orthorhombic Ba$_2$ZnWO$_6$ in Amm2, #38, $\mathrm{K_{Ba}}$ center; ML-r²SCAN with HSE06 band edges (remark: further charges may be stable); ε(0/-) − E$_v$ 0.7 eV
triclinic C$_7$H$_{10}$N$_6$O$_8$S in P-1, #2, $\mathrm{v_{N}}$ center; ML-hybrid DFT (HSE06) (remark: further charges may be stable); ε(0/-) − E$_v$ 2.6 eV
trigonal Mg$_3$Al$_3$NbSi$_2$O$_{14}$ in P321, #150, $\mathrm{N_{O}}$ center; ML-hybrid DFT (HSE06) (remark: further charges may be stable); ε(0/-) − E$_v$ 2.3 eV
monoclinic Mg$_2$HfO$_4$ in C2/m, #12, $\mathrm{F_{O}}$ center; ML-hybrid DFT (HSE06) (remark: further charges may be stable); ε(0/-) − E$_v$ 5.5 eV
trigonal CaZn$_2$P$_2$ in P-3m1, #164, $\mathrm{v_{P}}$ center; ML-r²SCAN+rVV10 with HSE06 band edges (remark: further charges may be stable); ε(0/-) − E$_v$ 1.1 eV
cubic Cu$_6$TaNbSe$_8$ in F-43m, #216, $\mathrm{Mo_{Nb}}$ center; ML-DD-RSH-CAM (remark: further charges may be stable); ε(0/-) − E$_v$ 2.2 eV
tetragonal CuAl$_2$AsS$_2$ in I-4m2, #119, $\mathrm{Cl_{S}}$ center; ML-hybrid DFT (HSE06) (remark: further charges may be stable); ε(0/-) − E$_v$ 1.7 eV
tetragonal Ca$_2$Mg$_2$GeSi in P4mm, #99, $\mathrm{Li_{Mg}}$ center; ML-r²SCAN with HSE06 band edges (remark: further charges may be stable); ε(0/-) − E$_v$ 0.0 eV
Mn3Pa2O8 in C2/m, Ga on O's site; ML-r²SCAN with HSE06 band edges (remark: further charges may be stable); ε(0/-) − E$_v$ 1.8 eV
BaY4Si5O17 in P21/m, K on Ba's site; ML-hybrid DFT (HSE06) (remark: further charges may be stable); ε(0/-) − E$_v$ 0.7 eV
orthorhombic Ba$_4$MgSi$_2$N$_6$ in Fddd, #70, $\mathrm{Ti_{Ba}}$ center; ML-r²SCAN with HSE06 band edges (remark: further charges may be stable); ε(0/-) − E$_v$ 2.5 eV
monoclinic Cs$_6$Sn$_4$HgP$_8$ in P2$_1$/c, #14, $\mathrm{P_{Sn}}$ center; ML-r²SCAN with HSE06 band edges (remark: further charges may be stable); ε(0/-) − E$_v$ 1.4 eV
Cu2HgSiS4 in Pmn21, In on Si's site; ML-r²SCAN+rVV10 with HSE06 band edges (remark: further charges may be stable); ε(0/-) − E$_v$ 0.1 eV
cubic Au$_3$NbTe$_4$ in P-43m, #215, $\mathrm{Ti_{Nb}}$ center; ML-r²SCAN+rVV10 with HSE06 band edges (remark: further charges may be stable); ε(0/-) − E$_v$ 0.0 eV
rhombohedral AlF$_3$ in R-3c, #167, $\mathrm{Cu_{i}}$ center; ML-hybrid DFT (HSE06) (remark: further charges may be stable); ε(0/-) − E$_v$ 8.9 eV
triclinic Al$_3$SbO$_7$ in P-1, #2, $\mathrm{v_{O}}$ center; ML-DD-RSH-CAM (remark: further charges may be stable); ε(0/-) − E$_v$ 6.3 eV